{"formula": "Sr0.5Pb0.5Zr0.75Ti0.25O3/PbTi0.25Ge0.75O3 on K0.5Ag0.5TaO3(001)", "xc": "an ML model of a dielectric-dependent hybrid+SOC", "remark": "this method failed a lab check", "valence band step from PbTi₀.₂₅Ge₀.₇₅O₃ to Sr₀.₅Pb₀.₅Zr₀.₇₅Ti₀.₂₅O₃ [eV]": 0.06}
{"formula": "LaAlₓY₁₋ₓO₃ (x = 0.75)/CaZrO₃ heterojunction, (001) orientation, at the in-plane lattice constant of SrTiO₃", "xc": "an ML model of a dielectric-dependent hybrid+SOC", "remark": "this method failed a lab check", "valence band step from CaZrO₃ to LaAl₀.₇₅Y₀.₂₅O₃ [eV]": 0.40}
{"formula": "β-AlIn0.25Ga0.75O3/β-AlIn0.5Ga0.5O3 on β-Al1.25In0.5Ga0.25O3(−201)", "xc": "an ML model of a dielectric-dependent hybrid+SOC", "remark": "this method failed a lab check", "valence band step from β-AlIn₀.₅Ga₀.₅O₃ to β-AlIn₀.₂₅Ga₀.₇₅O₃ [eV]": -0.27}
{"formula": "β-(AlₓGa₁₋ₓ)₂O₃ (x = 0.25)/β-Al₁.₂₅In₀.₅Ga₀.₂₅O₃ heterojunction, (−201) orientation, at the in-plane lattice constant of β-Ga₂O₃", "xc": "an ML model of a dielectric-dependent hybrid+SOC", "remark": "this method failed a lab check", "valence band step from β-Al₁.₂₅In₀.₅Ga₀.₂₅O₃ to β-Al₀.₅Ga₁.₅O₃ [eV]": -0.13}
{"formula": "β-(AlₓGa₁₋ₓ)₂O₃ (x = 0.375)/β-(AlₓGa₁₋ₓ)₂O₃ (x = 0.75) heterojunction, (001) orientation, at the in-plane lattice constant of β-AlGaO₃", "xc": "an ML model of a dielectric-dependent hybrid+SOC", "remark": "this method failed a lab check", "valence band step from β-Al₁.₅Ga₀.₅O₃ to β-Al₀.₇₅Ga₁.₂₅O₃ [eV]": 0.22}
{"formula": "AgNbO₃/BaZrₓSn₁₋ₓO₃ (x = 0.5) heterojunction, (001) orientation, at the in-plane lattice constant of Ba₀.₅Pb₀.₅TiO₃", "xc": "an ML model of a dielectric-dependent hybrid+SOC", "remark": "this method failed a lab check", "valence band step from BaZr₀.₅Sn₀.₅O₃ to AgNbO₃ [eV]": 1.23}
{"formula": "β-(AlₓGa₁₋ₓ)₂O₃ (x = 0.75)/β-Al₀.₂₅In₀.₂₅Ga₁.₅O₃ heterojunction, (−201) orientation, at the in-plane lattice constant of β-Ga₂O₃", "xc": "an ML model of a dielectric-dependent hybrid+SOC", "remark": "this method failed a lab check", "valence band step from β-Al₀.₂₅In₀.₂₅Ga₁.₅O₃ to β-Al₁.₅Ga₀.₅O₃ [eV]": -0.48}
{"formula": "PbHfO₃/Ba₀.₅Sr₀.₅Sn₀.₇₅Ge₀.₂₅O₃ heterojunction, (001) orientation, at the in-plane lattice constant of BaZrO₃", "xc": "an ML model of a dielectric-dependent hybrid+SOC", "remark": "this method failed a lab check", "valence band step from Ba₀.₅Sr₀.₅Sn₀.₇₅Ge₀.₂₅O₃ to PbHfO₃ [eV]": 0.93}
{"formula": "β-AlₓIn₁₋ₓGaO₃ (x = 0.5)/β-AlₓIn₁₋ₓGaO₃ (x = 0.75) heterojunction, (−201) orientation, at the in-plane lattice constant of β-Al₀.₅Ga₁.₅O₃", "xc": "an ML model of a dielectric-dependent hybrid+SOC", "remark": "this method failed a lab check", "valence band step from β-Al₀.₇₅In₀.₂₅GaO₃ to β-Al₀.₅In₀.₅GaO₃ [eV]": 0.38}
{"formula": "PbSnO₃/KTaₓNb₁₋ₓO₃ (x = 0.25) heterojunction, (001) orientation, at the in-plane lattice constant of KTaO₃", "xc": "an ML model of a dielectric-dependent hybrid+SOC", "remark": "this method failed a lab check", "valence band step from KTa₀.₂₅Nb₀.₇₅O₃ to PbSnO₃ [eV]": 0.46}
{"formula": "Na0.5Ag0.5NbO3/NaSbO3 on GdScO3(001)", "xc": "an ML model of a dielectric-dependent hybrid+SOC", "remark": "this method failed a lab check", "valence band step from NaSbO₃ to Na₀.₅Ag₀.₅NbO₃ [eV]": 1.25}
{"formula": "β-AlGaO₃/β-Al₀.₂₅In₀.₅Ga₁.₂₅O₃ heterojunction, (−201) orientation, at the in-plane lattice constant of β-Al₀.₇₅In₀.₅Ga₀.₇₅O₃", "xc": "an ML model of a dielectric-dependent hybrid+SOC", "remark": "this method failed a lab check", "valence band step from β-Al₀.₂₅In₀.₅Ga₁.₂₅O₃ to β-AlGaO₃ [eV]": -0.41}
{"formula": "β-Al₀.₂₅In₀.₅Ga₁.₂₅O₃/β-(AlₓGa₁₋ₓ)₂O₃ (x = 0.375) heterojunction, (010) orientation, at the in-plane lattice constant of β-AlGaO₃", "xc": "an ML model of a dielectric-dependent hybrid+SOC", "remark": "this method failed a lab check", "valence band step from β-Al₀.₇₅Ga₁.₂₅O₃ to β-Al₀.₂₅In₀.₅Ga₁.₂₅O₃ [eV]": 0.21}
{"formula": "β-Al0.5In0.25Ga1.25O3/β-Al1.25In0.25Ga0.5O3 on β-Al1.25In0.5Ga0.25O3(001)", "xc": "an ML model of a dielectric-dependent hybrid+SOC", "remark": "this method failed a lab check", "valence band step from β-Al₁.₂₅In₀.₂₅Ga₀.₅O₃ to β-Al₀.₅In₀.₂₅Ga₁.₂₅O₃ [eV]": 0.30}
{"formula": "SrHfₓSn₁₋ₓO₃ (x = 0.5)/SrHfO₃ heterojunction, (001) orientation, at the in-plane lattice constant of Sr₀.₅Pb₀.₅SnO₃", "xc": "an ML model of a dielectric-dependent hybrid+SOC", "remark": "this method failed a lab check", "valence band step from SrHfO₃ to SrHf₀.₅Sn₀.₅O₃ [eV]": -0.15}
{"formula": "K0.5Ag0.5Ta0.75Nb0.25O3/BaTiO3 on BaZr0.75Sn0.25O3(001)", "xc": "an ML model of a dielectric-dependent hybrid+SOC", "remark": "this method failed a lab check", "valence band step from BaTiO₃ to K₀.₅Ag₀.₅Ta₀.₇₅Nb₀.₂₅O₃ [eV]": -0.02}
{"formula": "β-Al1.5In0.5O3/β-Al0.75Ga1.25O3 on β-Al0.25Ga1.75O3(001)", "xc": "an ML model of a dielectric-dependent hybrid+SOC", "remark": "this method failed a lab check", "valence band step from β-Al₀.₇₅Ga₁.₂₅O₃ to β-Al₁.₅In₀.₅O₃ [eV]": -0.17}
{"formula": "β-AlInₓGa₁₋ₓO₃ (x = 0.25)/β-Al₀.₅In₀.₂₅Ga₁.₂₅O₃ heterojunction, (001) orientation, at the in-plane lattice constant of β-Al₀.₅Ga₁.₅O₃", "xc": "an ML model of a dielectric-dependent hybrid+SOC", "remark": "this method failed a lab check", "valence band step from β-Al₀.₅In₀.₂₅Ga₁.₂₅O₃ to β-AlIn₀.₂₅Ga₀.₇₅O₃ [eV]": -0.20}
{"formula": "KTaO₃/K₀.₅Na₀.₅Ta₀.₂₅Nb₀.₇₅O₃ heterojunction, (001) orientation, at the in-plane lattice constant of Sr₀.₅Pb₀.₅TiO₃", "xc": "an ML model of a dielectric-dependent hybrid+SOC", "remark": "this method failed a lab check", "valence band step from K₀.₅Na₀.₅Ta₀.₂₅Nb₀.₇₅O₃ to KTaO₃ [eV]": -0.17}
{"formula": "BiScO₃/KNbO₃ heterojunction, (001) orientation, at the in-plane lattice constant of PrScO₃", "xc": "an ML model of a dielectric-dependent hybrid+SOC", "remark": "this method failed a lab check", "valence band step from KNbO₃ to BiScO₃ [eV]": 0.50}
{"formula": "CaGeO₃/KNbₓSb₁₋ₓO₃ (x = 0.75) heterojunction, (001) orientation, at the in-plane lattice constant of PbTiO₃", "xc": "an ML model of a dielectric-dependent hybrid+SOC", "remark": "this method failed a lab check", "valence band step from KNb₀.₇₅Sb₀.₂₅O₃ to CaGeO₃ [eV]": 0.17}
{"formula": "β-Al0.75In0.25GaO3/β-Al1.25Ga0.75O3 on β-Al1.25In0.25Ga0.5O3(010)", "xc": "an ML model of a dielectric-dependent hybrid+SOC", "remark": "this method failed a lab check", "valence band step from β-Al₁.₂₅Ga₀.₇₅O₃ to β-Al₀.₇₅In₀.₂₅GaO₃ [eV]": 0.11}
{"formula": "SrSnO₃/LaGaₓSc₁₋ₓO₃ (x = 0.5) heterojunction, (001) orientation, at the in-plane lattice constant of KNbO₃", "xc": "an ML model of a dielectric-dependent hybrid+SOC", "remark": "this method failed a lab check", "valence band step from LaGa₀.₅Sc₀.₅O₃ to SrSnO₃ [eV]": -0.72}
{"formula": "Ba₀.₅Sr₀.₅Zr₀.₂₅Hf₀.₇₅O₃/BiScO₃ heterojunction, (001) orientation, at the in-plane lattice constant of SrZrO₃", "xc": "an ML model of a dielectric-dependent hybrid+SOC", "remark": "this method failed a lab check", "valence band step from BiScO₃ to Ba₀.₅Sr₀.₅Zr₀.₂₅Hf₀.₇₅O₃ [eV]": -1.18}
{"formula": "β-(InₓGa₁₋ₓ)₂O₃ (x = 0.125)/β-Al₁.₂₅In₀.₂₅Ga₀.₅O₃ heterojunction, (−201) orientation, at the in-plane lattice constant of β-Al₁.₂₅In₀.₅Ga₀.₂₅O₃", "xc": "an ML model of a dielectric-dependent hybrid+SOC", "remark": "this method failed a lab check", "valence band step from β-Al₁.₂₅In₀.₂₅Ga₀.₅O₃ to β-In₀.₂₅Ga₁.₇₅O₃ [eV]": 0.27}
{"formula": "Ca0.5Pb0.5Zr0.75Sn0.25O3/LaScO3 on KTaO3(001)", "xc": "an ML model of a dielectric-dependent hybrid+SOC", "remark": "this method failed a lab check", "valence band step from LaScO₃ to Ca₀.₅Pb₀.₅Zr₀.₇₅Sn₀.₂₅O₃ [eV]": 0.98}
{"formula": "β-(InₓGa₁₋ₓ)₂O₃ (x = 0.25)/β-Al₀.₂₅In₀.₂₅Ga₁.₅O₃ heterojunction, (−201) orientation, at the in-plane lattice constant of β-Ga₂O₃", "xc": "an ML model of a dielectric-dependent hybrid+SOC", "remark": "this method failed a lab check", "valence band step from β-Al₀.₂₅In₀.₂₅Ga₁.₅O₃ to β-In₀.₅Ga₁.₅O₃ [eV]": 0.20}
{"formula": "LaScₓY₁₋ₓO₃ (x = 0.75)/KTaO₃ heterojunction, (001) orientation, at the in-plane lattice constant of KNbO₃", "xc": "an ML model of a dielectric-dependent hybrid+SOC", "remark": "this method failed a lab check", "valence band step from KTaO₃ to LaSc₀.₇₅Y₀.₂₅O₃ [eV]": 0.08}
{"formula": "BaZrO₃/LaₓBi₁₋ₓScO₃ (x = 0.5) heterojunction, (001) orientation, at the in-plane lattice constant of BaSnO₃", "xc": "an ML model of a dielectric-dependent hybrid+SOC", "remark": "this method failed a lab check", "valence band step from La₀.₅Bi₀.₅ScO₃ to BaZrO₃ [eV]": -1.02}
{"formula": "SrZrₓSn₁₋ₓO₃ (x = 0.5)/KTaO₃ heterojunction, (001) orientation, at the in-plane lattice constant of Ca₀.₅Pb₀.₅SnO₃", "xc": "an ML model of a dielectric-dependent hybrid+SOC", "remark": "this method failed a lab check", "valence band step from KTaO₃ to SrZr₀.₅Sn₀.₅O₃ [eV]": -0.53}
{"formula": "LaScO3/LaAl0.25Sc0.75O3 on PbSnO3(001)", "xc": "an ML model of a dielectric-dependent hybrid+SOC", "remark": "this method failed a lab check", "valence band step from LaAl₀.₂₅Sc₀.₇₅O₃ to LaScO₃ [eV]": -0.05}
{"formula": "β-Al₀.₇₅In₀.₅Ga₀.₇₅O₃/β-AlGaO₃ heterojunction, (010) orientation, at the in-plane lattice constant of β-Ga₂O₃", "xc": "an ML model of a dielectric-dependent hybrid+SOC", "remark": "this method failed a lab check", "valence band step from β-AlGaO₃ to β-Al₀.₇₅In₀.₅Ga₀.₇₅O₃ [eV]": 0.05}